Estimated by a model fitted to DFT

crystal, system, method, remark, (2+/+) level relative to the valence band maximum [eV]
C-type scandium oxide, vacancy-titanium pair (VO–TiSc), ML-predicted HSE06, shallow levels aren't counted, 3.62